Approximate values from a learned model for possibly hypothetical materials (not calculations)

Within ML-r²SCAN with HSE06 band edges, Mg vacancy in Cu2MgZrTe4 (Pmn21) (in the growth that favours it most) (remark: further charges may be stable) is found to have a formation energy with the Fermi level at midgap of 0.56 eV.
As on the Si site (As_Si) in Sr2GaSiAs (P21/m) was studied in ML-DFT-HSE06 (remark: further charges may be stable), where its trap level E_t − E_v (1+/0) equals 0.39 eV.